Q: What does ML-r2SCAN+rVV10 give for a film of CuZn(110) on Sr-terminated SrZrO3(010) (remark: this method failed a lab check)?
A: The W_sep is 0.91 J/m².